Estimated by a model fitted to DFT

formula	method	remark	separation work [J/m^2]
Pnma TiSi(210)/P-62m Pt2Ge(10-10)	estimated r2SCAN+rVV10	-	3.3
R-3m GeSb2Te4(0001)/I4/mmm CsAuCl3(112)	estimated r2SCAN+rVV10	-	0.2
Fm-3m ScSb(100)/P42/mnm RuO2(110)	estimated r2SCAN+rVV10	-	2.5
Imm2 Cu2GeTe3(010)/R-3m Bi2Se3(0001)	estimated r2SCAN+rVV10	this method failed a lab check: work of separation	0.2
Imma BaAg2(121) on Pmmn TaNi3(010)	estimated r2SCAN+rVV10	-	2.6
P63/mmc GaSe(0001) on Fm-3m Na2Se(111)	estimated r2SCAN+rVV10	-	0.2
Fm-3m Au(111)/Cmcm FeAl6(001)	estimated r2SCAN+rVV10	-	2.8
I4/mmm TiAl3(001)/Cmcm HfSi2(001)	estimated r2SCAN+rVV10	-	3.3
I4/mmm Gd2BiO2(101)/Fm-3m Li2S(111)	estimated r2SCAN+rVV10	this method failed a lab check: work of separation	0.8
R-3m PtCoO2(0001)/Pm-3m TiRu(100)	estimated r2SCAN+rVV10	-	6.9
P42/mnm TaO2(100)/P63/mmc WS2(0001)	estimated r2SCAN+rVV10	this method failed a lab check: work of separation	0.2
P63/mmc Ti2GaC(0001)/P63/mcm Hf5Al3N(10-10)	estimated r2SCAN+rVV10	-	3.9